crystal, space group, system, method, result
Zr6AsS4 (11-21) surface, "P-62m, #189", -, an ML model of the study of adsorption in HSE06+D4 (starting from r²SCAN's structures), adsorption energy of O by HSE06+D4 -3.02 eV
C18H15AgN4O4 (011) surface, "P-1, #2", -, ML-r2SCAN meta-GGA, adsorption energy of F by r2SCAN 0.41 eV
C3H9ClN2O2 (001) surface, "P2_1, #4", -, an ML model of the study of adsorption in HSE06+D4 (starting from r²SCAN+rVV10's structures), adsorption energy of H2O by HSE06+D4 -0.67 eV
lithium silver palladium bromide (LiAgPdBr6), "P-31c, #163", (0001) surface plane, ML-RPBE, adsorption energy of N by RPBE 2.99 eV
thorium technetium gallium fluoride (ThTcGaF2), "Cmcm, #63", (112) surface plane, ML-RPBE, adsorption energy of NH2 by RPBE -0.50 eV
intermetallic Ti4WBi2 (105) surface, "I4/mcm, #140", -, "ML-BEEF-vdW, on RPBE's structures", adsorption energy of CO by BEEF-vdW -2.40 eV
intermetallic Sc5Ni4Zn (102) surface, "P4/mmm, #123", -, ML-RPBE, adsorption energy of O by RPBE -2.48 eV
intermetallic Ni7Ag (111) surface, "Fm-3m, #225", -, ML-r2SCAN meta-GGA, adsorption energy of COOH by r2SCAN -1.32 eV
scandium iodide (ScI2), "P6_3mc, #186", (21-30) surface plane, ML-RPBE, adsorption energy of OH by RPBE -1.49 eV
LiTaSi2N4 (20-21) surface, "P6_3/mmc, #194", -, "ML-BEEF-vdW, on RPBE's structures", adsorption energy of Cl by BEEF-vdW -2.36 eV
NiSn2Ge6, P-3m1, (0001) surface, an ML model of the study of adsorption in HSE06+D4 (starting from r²SCAN's structures), adsorption energy of S by HSE06+D4 -0.14 eV
intermetallic ScNbSn (112) surface, "P4/nmm, #129", -, "ML-BEEF-vdW, on RPBE's structures", adsorption energy of O by BEEF-vdW -2.93 eV
scandium silicide (Sc4Si3), "I-43d, #220", (211) surface plane, an ML model of the study of adsorption in HSE06 (starting from r²SCAN's structures), adsorption energy of O by HSE06 -3.12 eV
Ta4Nb4Ge3C6 (112) surface, "I4/mmm, #139", -, ML-RPBE, adsorption energy of OOH by RPBE 2.25 eV
magnesium vanadium oxide (MgVO2), "P2/c, #13", (11-1) surface plane, an ML model of the study of adsorption in HSE06 (starting from r²SCAN's structures), adsorption energy of H2O by HSE06 -0.63 eV
intermetallic Ti3CuCo12 (114) surface, "P4/mmm, #123", -, ML-RPBE, adsorption energy of H by RPBE -0.62 eV
lanthanum arsenide (La3As4), "C2/m, #12", (110) surface plane, ML-RPBE, adsorption energy of COOH by RPBE -0.78 eV
Ag2CdSiTe4 (100) surface, "I-4, #82", -, an ML model of the study of adsorption in HSE06 (starting from r²SCAN+rVV10's structures), adsorption energy of S by HSE06 -0.39 eV
neodymium promethium protactinium oxide (Nd2PmPa3O12), "Fddd, #70", (100) surface plane, ML-r2SCAN meta-GGA, adsorption energy of F by r2SCAN 0.56 eV
thorium iron gallium hydride (ThFeGaH2), "P6_3/mmc, #194", (10-12) surface plane, ML-RPBE, adsorption energy of H by RPBE -0.40 eV
LuBNO5, Fmmm, (001) surface, an ML model of the study of adsorption in HSE06 (starting from r²SCAN's structures), adsorption energy of NH3 by HSE06 -1.37 eV
Ba5Si2Te (110) surface, "I4/mcm, #140", -, ML-RPBE, adsorption energy of C by RPBE 2.87 eV
molybdenum tungsten boride (Mo2WB2), "P4/mbm, #127", (201) surface plane, ML-RPBE, adsorption energy of O by RPBE -1.14 eV
ZnIr7, Fm-3m, (111) surface, ML-RPBE, adsorption energy of OH by RPBE 0.49 eV